Surrogate-model predictions

{"formula": "m-HfO2", "case": "substitutional Fe on the Hf sublattice next to Li substituting for Hf", "xc": "ML-HSE06", "binding energy (positive if they attract) (Fe_Hf(0) + Li_Hf(0) → Fe_Hf–Li_Hf(0)) [eV]": 0.67}
{"formula": "β-Ga2O3", "case": "Fe on Ga's site next to Si on O's site", "xc": "ML-HSE06", "binding energy (Fermi level at the conduction band's bottom) [eV]": -0.1}
{"formula": "diamond cubic Si", "sg": "Fd-3m", "case": "Cu_i-Cu_i pair", "xc": "estimated HSE06", "binding energy at E_F = mid-gap [eV]": -0.19}
{"formula": "wurtzite GaN", "case": "complex of Re replacing a Ga atom and interstitial Ga", "xc": "surrogate HSE06", "binding energy (positive if they attract) (Re_Ga(-1) + Ga_i(+1) → Re_Ga–Ga_i(0)) [eV]": 2.42}
{"formula": "4H-SiC", "sg": "P63mc", "case": "B occupying one C site directly beside the Co_i defect", "xc": "ML-estimated HSE06", "binding energy (positive if they attract) (B_C(-1) + Co_i(+1) → B_C–Co_i(0)) [eV]": 1.09}
{"formula": "C", "sg": "Fd-3m", "case": "Sb at a site normally held by C immediately neighbouring C at an interstitial site", "xc": "surrogate HSE06", "fixed-charge binding energy (q = +1) [eV]": 1.64}
{"formula": "HfZrO4", "sg": "Pc", "case": "Ag atom occupying a Hf site paired with a Be interstitial, an ordered alloy", "xc": "ML-estimated HSE06", "complex binding energy, Ag_Hf(-3) + Be_i(+2) → Ag_Hf–Be_i(-1) [eV]": 1.97}
{"formula": "alpha-Al2O3", "sg": "R-3c", "case": "C on O's site next to interstitial vanadium (V, which isn't a vacancy)", "xc": "ML-hybrid DFT (HSE06)", "binding energy (positive if they attract) (C_O(-2) + vanadium_i(+1) → C_O–vanadium_i(-1)) [eV]": 2.51}
{"formula": "alpha-quartz SiO2", "sg": "P3221", "case": "nearest-neighbor pair of substitutional strontium on the silicon sublattice and arsenic at a silicon site", "xc": "ML-estimated HSE06", "binding energy (positive if they attract) (Fermi level at mid-gap) [eV]": 2.54}
{"formula": "bixbyite In2O3", "case": "Mg on In's site next to interstitial N", "xc": "ML-HSE06", "pair binding energy (Mg_In(0) + N_i(+2) → Mg_In–N_i(+2)) [eV]": 1.74}
{"formula": "MgO", "sg": "Fm-3m", "case": "Cu interstitial beside substitutional Ga on the Mg sublattice", "xc": "ML-estimated HSE06", "binding energy (positive if they attract) (Ga_Mg(-1) + Cu_i(-1) → Ga_Mg–Cu_i(-2)) [eV]": 0.48}
{"formula": "wurtzite AlN", "case": "1NN complex of the As-on-N substitution with a single C atom replacing N", "xc": "ML-HSE06", "binding energy evaluated at the valence band's top [eV]": 0.57}
{"formula": "monoclinic ZrO2", "case": "S occupying one O site as a nearest neighbour of a single Cl atom replacing O", "xc": "ML-HSE06", "complex binding energy, Cl_O(+1) + S_O(+2) → Cl_O–S_O(+3) [eV]": 0.27}
{"formula": "h-BN", "case": "N occupying one B site next to substitutional Ta on the B site", "xc": "ML-HSE06", "pair binding energy (N_B(0) + Ta_B(+1) → N_B–Ta_B(+1)) [eV]": 1.45}
{"formula": "β-Si3N4", "case": "C substituting for Si in the first coordination shell of one C atom in place of a host N atom", "xc": "ML-HSE06", "reaction energy gain for C_N(+1) + C_Si(0) → C_N–C_Si(+1) [eV]": 2.2}